| Compound | Method | Specific interface energy γ$_{i}$ [J m-2] |
|---|---|---|
| Sc$_{5}$Sn$_{3}$/GaP(110) stack | ML-DFT (r2SCAN) | -0.70 |
| Ni$_{3}$Si/6H-SiC(0001) stack | ML-DFT (r2SCAN) | 1.54 |
| RhIn/Ga$_{2}$AsP(110) stack | ML-DFT (r2SCAN) | 0.78 |
| TiIr3 on Cd2SeTe(001) | ML-DFT (r2SCAN) | 1.06 |
| LaH$_{2}$/Ga$_{2}$AsSb(001) stack | ML-DFT (r2SCAN) | -0.79 |
| RhGe/AlGaAs$_{2}$(001) stack | ML-DFT (r2SCAN) | 1.00 |
| VCoSi on ZnTe(001) | ML-DFT (r2SCAN) | 1.92 |
| PdSi/Ga$_{2}$AsSb(110) stack | ML-DFT (r2SCAN) | 0.50 |
| FeB$_{4}$/ZnO(000$\bar{1}$) stack | ML-DFT (r2SCAN) | 0.66 |
| TaNi$_{3}$/InGaAs$_{2}$(001) stack | ML-DFT (r2SCAN) | 1.04 |
| Pd/BeTe(110) stack | ML-DFT (r2SCAN) | -0.60 |
| Ru$_{2}$Si/AlGaAs$_{2}$(001) stack | ML-DFT (r2SCAN) | 1.13 |